Machine-learning estimates, not calculations

## ZrSiSe(001) (P4/nmm)/CuAlS2(110) (I-42d)
ML-predicted r²SCAN+rVV10 results
remark: this method failed a lab check: work of separation
work of separation: 0.37 J/m²

## Na(111) (Im-3m)/FeCo(110) (Pm-3m)
ML-predicted r²SCAN+rVV10 results
work of separation: 1.55 J/m²

## CsAu(110) (Pm-3m)/MnO(100) (Fm-3m)
ML-predicted r²SCAN+rVV10 results
work of separation: 0.54 J/m²

## Gd2BiO2(101) (I4/mmm)/TmTl(110) (Pm-3m)
ML-predicted r²SCAN+rVV10 results
work of separation: 1.59 J/m²

## CaHI(001) (P4/nmm)/GaN(11-20) (P63mc)
ML-predicted r²SCAN+rVV10 results
work of separation: 0.27 J/m²

## Cu3Au(111)/YPO4(100) interface
ML-predicted r²SCAN+rVV10 results
remark: this method failed a lab check: a work of adhesion's change between two substrates
work of separation: 0.73 J/m²

## LaOF(101) (P4/nmm)/ZnSnP2(110) (I-42d)
ML-predicted r²SCAN+rVV10 results
work of separation: 0.61 J/m²

## CuCl(100) (F-43m)/CaMoO4(001) (I41/a)
ML-predicted r²SCAN+rVV10 results
work of separation: 0.62 J/m²

## I4/mmm NbPd3(001) on Pm-3m K3OI(100)
ML-predicted r²SCAN+rVV10 results
remark: this method failed a lab check: work of separation
work of separation: 2.45 J/m²

## R-3m RbNdS2(10-14) on F-43m ErNiSb(110)
ML-predicted r²SCAN+rVV10 results
work of separation: 0.77 J/m²

## TiW(110) (Fd-3m) [bcc (110)]/HgI2(001) (P42/nmc)
ML-predicted r²SCAN+rVV10 results
remark: this method failed a lab check: work of separation
work of separation: 1.88 J/m²

## Co2AlSi2(0001) (P-3m1)/Cs(110) (Im-3m)
ML-predicted r²SCAN+rVV10 results
work of separation: 1.1 J/m²